Approximate values from a learned model for known or invented materials

With ML-r2SCAN+rVV10 with HSE06 band edges, we obtain for PdP2O6 (210) contacted by MnPd (001) (remark: this method failed a lab check) an electron Schottky barrier of 2.51 eV.
Calculations on Pnma Pd3B(010) on I4/mmm Ca2ZnN2(001) with ML-r2SCAN+rVV10 with HSE06 band edges (remark: this method failed a lab check) yield an electron Schottky barrier of 0.92 eV.
With ML-r2SCAN+rVV10 with HSE06 band edges, we obtain for Im-3m Nb(110) on Fddd Sc2Te3(001) (remark: this method failed a lab check) an electron Schottky barrier of 0.11 eV.
Calculations on calcium metaantimonate (10-12) contacted by scandium trialuminide (100) with ML-r2SCAN+rVV10 with HSE06 band edges (remark: this method failed a lab check) yield an electron Schottky barrier of 0.15 eV.
Calculations on SnF3 (100) contacted by cobalt monoboride (001) with ML-r2SCAN+rVV10 with HSE06 band edges (remark: this method failed a lab check) yield an electron Schottky barrier of 1.43 eV.
With ML-r2SCAN+rVV10 with HSE06 band edges, we obtain for P-3m1 Co2AlSi2(11-20) on P42/nmc ZrO2(100) (remark: this method failed a lab check) an electron Schottky barrier of 1.65 eV.
With ML-r2SCAN+rVV10 with HSE06 band edges, we obtain for Fm-3m TiC(100) on P63/mmc MoS2(0001), fit 2 (remark: this method failed a lab check) an electron Schottky barrier of 0.44 eV.
With ML-r2SCAN+rVV10 with HSE06 band edges, we obtain for lithium chloride (100) contacted by tetragonal molybdenum dioxide (101) (remark: this method failed a lab check) an electron Schottky barrier of 3.78 eV.
Calculations on bismuth oxyfluoride (001) contacted by hexagonal cobalt (0001) with ML-r2SCAN+rVV10 with HSE06 band edges (remark: this method failed a lab check) yield an electron Schottky barrier of 0.74 eV.
With ML-r2SCAN+rVV10 with HSE06 band edges, we obtain for hafnium trisulfide (001) contacted by scandium trialuminide (110) (remark: this method failed a lab check) an electron Schottky barrier of 0.14 eV.
Calculations on AlGaN2 (010) [wurtzite (10-10)] contacted by Ta3B2 (111) with ML-r2SCAN+rVV10 with HSE06 band edges (remark: this method failed a lab check) yield an electron Schottky barrier of 1.71 eV.
Calculations on tetragonal lead titanate (100) contacted by ScPd3 (110) with ML-r2SCAN+rVV10 with HSE06 band edges (remark: this method failed a lab check) yield an electron Schottky barrier of 0.39 eV.
Calculations on neodymium oxysulfide (0001) contacted by hexagonal yttrium disilicide (10-11), lattice match 2 with ML-r2SCAN+rVV10 with HSE06 band edges (remark: this method failed a lab check; 4f levels left out) yield an electron Schottky barrier of 1.04 eV.
With ML-r2SCAN+rVV10 with HSE06 band edges, we obtain for gadolinium aluminate (110) contacted by niobium (110) (remark: this method failed a lab check; 4f levels left out) an electron Schottky barrier of 2.56 eV.
Calculations on Cmce Ga(001) on P21/c La2SiO5(100) with ML-r2SCAN+rVV10 with HSE06 band edges (remark: this method failed a lab check) yield an electron Schottky barrier of 2.24 eV.
Calculations on P63/mmc La(0001) on I41/amd HfSiO4(100) with ML-r2SCAN+rVV10 with HSE06 band edges (remark: this method failed a lab check) yield an electron Schottky barrier of 1.75 eV.
Calculations on barium orthostannate (001) contacted by nickel subsulfide (21-31), lattice match 2 with ML-r2SCAN+rVV10 with HSE06 band edges (remark: this method failed a lab check) yield an electron Schottky barrier of 1.99 eV.
Calculations on Pnma Pd3B(001) on I4/mmm Sr3Ti2O7(001) with ML-r2SCAN+rVV10 with HSE06 band edges (remark: this method failed a lab check) yield an electron Schottky barrier of 0.77 eV.
Calculations on gallium arsenide (110) contacted by copper (110) with ML-r2SCAN+rVV10 with HSE06 band edges (remark: this method failed a lab check) yield an electron Schottky barrier of 0.76 eV.
With ML-r2SCAN+rVV10 with HSE06 band edges, we obtain for rubidium tetrafluoroaluminate (001) contacted by silver (100) (remark: this method failed a lab check) an electron Schottky barrier of 5.32 eV.
With ML-r2SCAN+rVV10 with HSE06 band edges, we obtain for cuprous oxide (110) contacted by triiron silicide (111) (remark: this method failed a lab check) an electron Schottky barrier of 0.80 eV.
With ML-r2SCAN+rVV10 with HSE06 band edges, we obtain for SnF3 (100) contacted by Co2FeAl (100) (remark: this method failed a lab check) an electron Schottky barrier of 1.20 eV.
Calculations on Pm-3m SrHg(100) on I41/a BaMoO4(001) with ML-r2SCAN+rVV10 with HSE06 band edges (remark: this method failed a lab check) yield an electron Schottky barrier of 0.46 eV.
Calculations on CaGa4O7 (110) contacted by BaNbO3 (110) with ML-r2SCAN+rVV10 with HSE06 band edges (remark: this method failed a lab check) yield an electron Schottky barrier of 0.22 eV.